# ML estimates for real and hypothetical materials

[ML-r2SCAN] Ag2La (Imma): elastic stiffness constant C66 = 12.3 GPa
[ML-r2SCAN] Co4In5Mg3TiY2 (Amm2): elastic stiffness constant C66 = 53.3 GPa
[ML-r2SCAN] LaO6TaTi (C2): elastic stiffness constant C66 = 55.8 GPa
[ML-r2SCAN] Sr2HfMgCu3Ni2 (Fmmm): elastic stiffness constant C66 = 26.1 GPa
[ML-r2SCAN] CaCoGe2Pd (I-4m2): elastic stiffness constant C66 = 43.9 GPa
[ML-r2SCAN+rVV10] Al14Cl12H18O8V (P-1): elastic stiffness constant C66 = 20.3 GPa
[ML-r2SCAN] YGdO3 (C2/c): elastic stiffness constant C66 = 61.8 GPa
[ML-r2SCAN] BiRh2 (Pnma): elastic stiffness constant C66 = 47.6 GPa
[ML-r2SCAN] CuPt8Zn2 (C2/m): elastic stiffness constant C66 = 93.0 GPa
[ML-r2SCAN] AgMnPbS4 (Imma): elastic stiffness constant C66 = 6.9 GPa
[ML-r2SCAN and HSE06] K2O7P2Sr (P-421m): elastic stiffness constant C66 = 31.9 GPa
[ML-r2SCAN] B18Ba2Ca (P4/mmm): elastic stiffness constant C66 = 87.0 GPa